At the ML-r²SCAN+U level, BaLaTi2O5 (P4/mmm) shows a shear modulus of 84 GPa. According to ML-r²SCAN+rVV10, a hexagonal MoS2(0001)/Sb2S3(100) junction (remark: this method failed a lab check) has a work of separation of 0.24 J/m². According to ML-r²SCAN, a neutral vacant Nb site in NbSrC2 (P3) (Nb-rich) has a formation energy of 3.96 eV. According to ML-r²SCAN+rVV10, amorphous Si76N24 at 2.723 g/cm³ (remark: a learned potential made the glass) has a formation energy of -0.22 eV/atom.